Estimates for ideal, clean interfaces

Q: What does surrogate r2SCAN+rVV10 give for a film of strontium (10-10) [P63/mmc] on Bi2Te2S (0001) [R-3m] (remark: this method failed a lab check: work of separation)?
A: The W_sep is 1.27 J/m2.

Q: What does surrogate r2SCAN+rVV10 give for a film of MgCu2 (111) [Fd-3m] on trinickel diselenide (01-12) [R32]?
A: The W_sep is 1.57 J/m2.

Task: estimate the surrogate r2SCAN+rVV10 result for a film of scandium antimonide (100) [Fm-3m] on yttrium tetraboride (100) [P4/mbm].
Answer: W_sep 1.46 J/m2

Task: estimate the surrogate r2SCAN+rVV10 result for a film of zirconium (10-10) [P63/mmc] on RbLuSe2 (10-14) [R-3m] (remark: this method failed a lab check: work of separation).
Answer: W_sep 1.15 J/m2

Task: estimate the surrogate r2SCAN+rVV10 result for a ruthenium aluminide (110) coating on zirconium disilicide (001) (remark: this method has passed no lab check, and failed one on pairs that react).
Answer: W_sep 3.72 J/m2

Task: estimate the surrogate r2SCAN+rVV10 result for a film of PaIr3 (100) [Pm-3m] on cadmium (0001) [P63/mmc].
Answer: W_sep 3.05 J/m2

Q: What does surrogate r2SCAN+rVV10 give for a film of RbSmO2 (10-14) [R-3m] on cesium peroxide (011) [Immm]?
A: The W_sep is 0.26 J/m2.

Task: estimate the surrogate r2SCAN+rVV10 result for a film of TbHg (111) [Pm-3m] on TaRu (110) [P4/mmm].
Answer: W_sep 3.17 J/m2

Task: estimate the surrogate r2SCAN+rVV10 result for a molybdenum (110) coating on ruthenium diboride (210) (remark: this method has passed no lab check, and failed one on pairs that react).
Answer: W_sep 4.55 J/m2

Task: estimate the surrogate r2SCAN+rVV10 result for a film of TcP3 (100) [Pnma] on cuprous oxide (111) [Pn-3m].
Answer: W_sep 1.79 J/m2

Q: What does surrogate r2SCAN+rVV10 give for a film of silicon (110) [Fd-3m] on titanium trisulfide (10-1) [P21/m]?
A: The W_sep is 1.72 J/m2.

Q: What does surrogate r2SCAN+rVV10 give for a film of molybdenum disulfide (0001) [R3m] on CaMg2Bi2 (0001) [P-3m1]?
A: The W_sep is 0.43 J/m2.